Estimates from a network trained on simulations for real and hypothetical materials (not calculations).

[ML-DFT (r2SCAN)] Sr3Mg21Zn15B6W (P-4m2): heat of formation = -0.1 eV/atom
[ML-r2SCAN+rVV10] TaN (110) (rock salt type) with a Mo (110) overlayer (remark: this method failed a lab check): interfacial work of separation = 4.6 J/m^2
[ML-DFT (r2SCAN)] CuSe2/diamond (111) stack: interfacial energy = 3.3 J/m^2
[ML-r2SCAN+rVV10 with HSE06 band edges] cubic Mg2Sn (110)/orthorhombic Gd3NbO7 (100) interface (remark: 4f levels left out): valence band lineup (Mg2Sn measured from Gd3NbO7) = 4.2 eV
[ML-DD-RSH-CAM] AlGa3O6 (R-3), Si-for-Al substitution (Si_Al) (remark: further charges may be stable): (+/0) level relative to the valence band maximum = 6.7 eV
[ML-r2SCAN+rVV10 with HSE06 band edges] scheelite-structured LiYF4 (101) with an Ag (001) overlayer: Schottky barrier to the conduction band = 3.9 eV
[ML-r2SCAN with HSE06 band edges] Mg5Ga2/O-terminated diamond (001) stack (remark: this method failed a lab check): Schottky barrier to the conduction band = 3.7 eV
[ML-DFT (r2SCAN)] Cu2FeHf (P-1): heat of formation = -0.1 eV/atom
[ML-DFT (r2SCAN)] WB/AlN (0001) stack: interfacial energy = 2.9 J/m^2
[ML-GW (G0W0 from r2SCAN)] Bi3MgSbSe2S5 (C2/m): estimated bandgap = 1.2 eV
[ML-DFT (r2SCAN)] LiBP4N8 (Pnma) (remark: without LO-TO splitting): highest-frequency Γ mode without LO–TO splitting = 1397 cm-1
[ML-DFT (r2SCAN)] HfOs2Mo4N (P-6m2): heat of formation = -0.3 eV/atom
[ML-DFT (r2SCAN)] Sn2Mo (Pnma): mean linear CTE at 300 K = 9 10⁻⁶/K
[ML-DFT (r2SCAN)] Si2Fe3Ru (P63/mmc): shear modulus of elasticity = 79 GPa
[ML-DFT (r2SCAN)] tungsten (Im-3m), dilute Bi impurity: solution enthalpy referenced to the pure solute element = 4.0 eV
[ML-hybrid DFT (HSE06)] Sr12Sc5Al4C3 (R-3m): estimated bandgap = 0.0 eV